Estimated by a model fitted to DFT

Q: What does estimated HSE06 give for P on Hf's site next to interstitial H in polar orthorhombic HfO2 (remark: shallow levels aren't counted)?
A: The transition level for 0/-2 relative to the VBM is 4.59 eV.

Q: What does ML-estimated r2SCAN give for interstitially diffusing N [+1] in ZrO2 (monoclinic)?
A: The long-range migration barrier is 2.36 eV.

Q: What does surrogate r2SCAN give for Re_C with a neighbouring V_C [+1] in SiC (P63mc) (4H)?
A: The migration enthalpy is 5.18 eV.